# A fitted model's guesses for known or invented materials

cubic LHO (La₂Hf₂O₇) (space group Fd3̄m) / ML-DFT (r2SCAN) / mh* 1.79 mₑ
cubic Fr₂RbAlH₆ (francium rubidium aluminum hydride) (space group Fm3̄m) / ML-DFT (r2SCAN) / mh* 1.30 mₑ